compound  space group  theory  remark  highest Γ-point phonon frequency [cm-1]
Hg4In2MgS5Te5  I-4, no. 82  ML-r2SCAN+rVV10  without LO-TO splitting  329